Surrogate-model predictions

| formula | method | remark | work of separation [J/m²] |
|---|---|---|---|
| NbSe2(0001) on a PdAs2(100) substrate | ML-predicted r2SCAN+rVV10 | - | 0.7 |
| Co2MnGe(111) on a NiSb(10-10) substrate | ML-predicted r2SCAN+rVV10 | - | 2.9 |
| Li(100) on a CdSiAs2(110) substrate | ML-predicted r2SCAN+rVV10 | this method failed a lab check: work of separation | 1.7 |
| R-3m Sb2Te3(0001) on P4/nmm SrTiN2(001) | ML-predicted r2SCAN+rVV10 | - | 0.6 |
| LaPt2(100) on a MgS(100) substrate | ML-predicted r2SCAN+rVV10 | this method failed a lab check: work of separation | 1 |
| P63/mmc Mo2GaC(0001) on Fm-3m HoTe(100) | ML-predicted r2SCAN+rVV10 | - | 2.5 |
| hexagonal GaN(10-10) on a CsHgF3(100) substrate | ML-predicted r2SCAN+rVV10 | - | 2 |
| Cu(100) on a Ti2O3(01-12) substrate | ML-predicted r2SCAN+rVV10 | - | 1.5 |